{"compound": "YNb2O5N", "space_group": "P21/c", "method": "ML-r2SCAN", "average lattice thermal conductivity κ_L at 300 K without isotope scattering (Boltzmann transport equation, r2SCAN) [W/(m·K)]": 4}
{"compound": "Mn₄O₇S", "space_group": "P1", "system": "at 300 K", "method": "ML-r²SCAN+U", "lattice thermal conductivity without isotope scattering [W/(m·K)]": 2.1}
{"compound": "SnInBr₄", "space_group": "C2/m", "system": "at 300 K", "method": "ML-r2SCAN", "lattice thermal conductivity without isotope scattering [W/(m·K)]": 0.5}
{"compound": "La₂SrTe₄", "space_group": "P2₁2₁2", "system": "at 300 K", "method": "ML-r²SCAN+rVV10", "lattice thermal conductivity without isotope scattering [W/(m·K)]": 1.1}
{"compound": "GeMoSe₅", "space_group": "P1", "system": "at 300 K", "method": "ML-r²SCAN+rVV10", "lattice thermal conductivity without isotope scattering [W/(m·K)]": 4}
{"compound": "cadmium(II) fluoride", "space_group": "P4₂/mnm", "system": "at 300 K", "method": "ML-r²SCAN+U", "lattice thermal conductivity without isotope scattering [W/(m·K)]": 4}
{"compound": "Cd₂MgS₃", "space_group": "Imm2", "method": "ML-r²SCAN+rVV10", "average lattice thermal conductivity κ_L at 300 K without isotope scattering (Boltzmann transport equation, r2SCAN) [W/(m·K)]": 8}
{"compound": "HfSm₂S₅", "space_group": "Pnma", "method": "ML-r²SCAN+rVV10", "average lattice thermal conductivity κ_L at 300 K without isotope scattering (Boltzmann transport equation, r2SCAN) [W/(m·K)]": 3}
{"compound": "Mg2ZnTe3", "space_group": "Cmc21", "system": "temperature: 300", "method": "ML-r²SCAN+rVV10", "average lattice thermal conductivity κ_L at 300 K without isotope scattering (Boltzmann transport equation, r2SCAN) [W/(m·K)]": 10}
{"compound": "C₉H₁₂O₄", "space_group": "P1", "method": "ML-r2SCAN", "average lattice thermal conductivity κ_L at 300 K without isotope scattering (Boltzmann transport equation, r2SCAN) [W/(m·K)]": 1.5}
{"compound": "Mg₅BaTe₃Se₃", "space_group": "P6₃mc", "system": "at 300 K", "method": "ML-r2SCAN", "lattice thermal conductivity without isotope scattering [W/(m·K)]": 2.7}
{"compound": "CuLiAs₂", "space_group": "Pna2₁", "system": "temperature: 300", "method": "ML-r2SCAN", "average lattice thermal conductivity κ_L at 300 K without isotope scattering (Boltzmann transport equation, r2SCAN) [W/(m·K)]": 4}
{"compound": "monoclinic MoMnSr₂O₆", "system": "at 300 K", "method": "ML-r2SCAN", "lattice thermal conductivity without isotope scattering [W/(m·K)]": 2.5}
{"compound": "YAl₃Nd₄O₁₂", "space_group": "R32", "method": "ML-r2SCAN", "average lattice thermal conductivity κ_L at 300 K without isotope scattering (Boltzmann transport equation, r2SCAN) [W/(m·K)]": 4}
{"compound": "Cs2Cd(SeO3)2", "space_group": "R-3m", "system": "at 300 K", "method": "ML-r2SCAN", "lattice thermal conductivity without isotope scattering [W/(m·K)]": 1.3}
{"compound": "Sc₇SbF₂₄", "space_group": "Pmmm", "system": "at 300 K", "method": "ML-r2SCAN", "lattice thermal conductivity without isotope scattering [W/(m·K)]": 2.3}
{"compound": "sodium antimonide", "space_group": "P6₃/mmc", "system": "at 300 K", "method": "ML-r2SCAN", "lattice thermal conductivity without isotope scattering [W/(m·K)]": 1.2}
{"compound": "Ga₁₈Th₂RbSb₂₉", "space_group": "P-1", "method": "ML-r²SCAN+rVV10", "average lattice thermal conductivity κ_L at 300 K without isotope scattering (Boltzmann transport equation, r2SCAN) [W/(m·K)]": 1.8}
{"compound": "Mg4SSe3", "space_group": "R3m", "method": "ML-r2SCAN", "average lattice thermal conductivity κ_L at 300 K without isotope scattering (Boltzmann transport equation, r2SCAN) [W/(m·K)]": 19}
{"compound": "SrCdC₂O₆", "space_group": "P-1", "method": "ML-r2SCAN", "average lattice thermal conductivity κ_L at 300 K without isotope scattering (Boltzmann transport equation, r2SCAN) [W/(m·K)]": 1.9}
{"compound": "GaCo₂Li₃O₆", "space_group": "C2/m", "system": "at 300 K", "method": "ML-r²SCAN+U", "lattice thermal conductivity without isotope scattering [W/(m·K)]": 13}
{"compound": "technetium tetrachloride", "space_group": "Pbca", "system": "at 300 K", "method": "ML-r²SCAN+rVV10", "lattice thermal conductivity without isotope scattering [W/(m·K)]": 1.1}
{"compound": "PdCa₄P₂", "space_group": "I-42d", "system": "at 300 K", "method": "ML-r²SCAN+rVV10", "lattice thermal conductivity without isotope scattering [W/(m·K)]": 2.1}
{"compound": "SrB₅O₇F₃", "space_group": "Cmc2₁", "system": "at 300 K", "method": "ML-r2SCAN", "lattice thermal conductivity without isotope scattering [W/(m·K)]": 1.8}